Properties predicted by machine learning for materials that may not exist (not first-principles results)

[ML-DFT (r2SCAN)] (010)-oriented α-NdB3O6 surface, from the bulk band edges (remark: 4f levels left out): ionization potential = 7.41 eV
[ML-DFT (r2SCAN)] (310)-oriented tetragonal Ni9Pd3RhAu3 surface (space group I4/m): surface energy per unit area = 1.64 J/m²
[ML-r2SCAN+U] MgMnScO4 (space group C2/c): m_h = 4.1 m₀
[ML-r2SCAN+U] triclinic CaV4O4(CO4)4 (space group P-1): electron effective mass m* = 6.7 m₀
[ML-DFT (r2SCAN)] rhombohedral Y6GeO12 (space group R-3): intraband plasma frequency = 0.80 eV
[ML-r2SCAN+rVV10] a-Si0.63Ca0.24Ba0.13O1.63 (remark: a learned potential made the glass): mass density = 3.07 g/cm3
[ML-DFT (r2SCAN)] amorphous Fe0.57P0.24Hf0.19 alloy (remark: a learned potential made the glass): ΔE_form = -0.36 eV per atom
[ML-r2SCAN+rVV10] orthorhombic AlYS3 (space group Cmc21): formation enthalpy = -1.81 eV per atom
[ML-DFT (r2SCAN)] triclinic ordered Cs0.5K0.5H2 (space group P1): predicted bandgap = 3.29 eV
[ML-hybrid DFT (HSE06)] (12-2)-oriented triclinic K4MgP14 surface (space group P1), from the bulk band edges: ionization potential = 4.56 eV
[ML-DFT (r2SCAN)] tetragonal Bi2SeSF2 (space group P4mm) (remark: without LO-TO splitting): ω_max(Γ) = 309 cm-1
[ML-r2SCAN, quasi-harmonic to first order] orthorhombic SrAgIn3 (space group Cmcm): r²SCAN orientation-averaged coefficient of linear thermal expansion at 300 K = 18.4 ppm/K